Rough figures, taken from calculations and perturbed at random.

Note on F-43m InSb(110)/P6_3mc CdS(11-20): Ev(InSb) - Ev(CdS) with approximate r²SCAN+rVV10 with HSE06 band edges is about 1.85 eV.
The approximate r²SCAN+rVV10 with HSE06 band edges Ev(MgS) - Ev(TmN) for Fm-3m MgS(100) on Fm-3m TmN(100) (remark: 4f levels left out) is -1.57 eV.
The predicted Ev(Li2S) - Ev(BN) for Fm-3m Li2S(111)/F-43m BN(110), using approximate r²SCAN+rVV10 with HSE06 band edges, is about 1.95 eV.
Estimated Ev(BaSiF6) - Ev(TlErS2) for R-3m BaSiF6(11-20) on R-3m TlErS2(0001) (remark: 4f levels left out) (approximate r²SCAN+rVV10 with HSE06 band edges): -6.22 eV.
The Ev(MgO) - Ev(Bi4Ge3O12) obtained with approximate r²SCAN+rVV10 with HSE06 band edges for Fm-3m MgO(100)/I-43d Bi4Ge3O12(110) is -0.61 eV.
The Ev(SrIn2P2) - Ev(Bi2In4S9) that approximate r²SCAN+rVV10 with HSE06 band edges assigns to P6_3/mmc SrIn2P2(0001)/P2_1/m Bi2In4S9(101) is 1.68 eV.
Evaluating the Ev(Cs2PtC2) - Ev(La2Si2O7) for P-3m1 Cs2PtC2(10-10) on P21/c La2Si2O7(011) with approximate r²SCAN+rVV10 with HSE06 band edges gives 2.33 eV.
The approximate r²SCAN+rVV10 with HSE06 band edges result for the Ev(LaAlO3) - Ev(ScNbO4) of R-3c LaAlO3(11-20) on P2/c ScNbO4(110) is 0.63 eV.
The approximate r²SCAN+rVV10 with HSE06 band edges Ev(GaSb) - Ev(Rh2S3) for F-43m GaSb(100)/Pbcn Rh2S3(100) is 0.5 eV.
For a system consisting of I4/mmm Na3PaF8(001)/P6_3mc ZnO(11-20), the approximate r²SCAN+rVV10 with HSE06 band edges Ev(Na3PaF8) - Ev(ZnO) is about -2.79 eV.
Our approximate r²SCAN+rVV10 with HSE06 band edges estimate of the Ev(CdCN2) - Ev(CaSnO3) for R-3m CdCN2(11-20)/Pnma CaSnO3(001) is 1.48 eV.
With approximate r²SCAN+rVV10 with HSE06 band edges, the Ev(Ca2V2O7) - Ev(ZnSiN2) for P-1 Ca2V2O7(101)/Pna2_1 ZnSiN2(010) is about -0.1 eV.
